- ZnSiAsP (Cc), Si_Zn defect: ML-hybrid DFT (HSE06) (remark: further charges may be stable) (+/0) donor level above the valence band 1.6 eV
- Sc2Si2O7(110) (thortveitite type) with a NiAl(110) overlayer: ML-r²SCAN+rVV10 (remark: this method failed a lab check) work of separation (WoS) 0.7 J/m^2
- Rh2Si/AlGaN2(10-10) Schottky junction: ML-DFT (r2SCAN) interface energy E_int 1.9 J/m^2
- lithium manganese plutonium oxide (LiMnPu2O8) (Cmmm), (061)-oriented surface: ML-DFT (r2SCAN) specific surface energy 0.6 J/m^2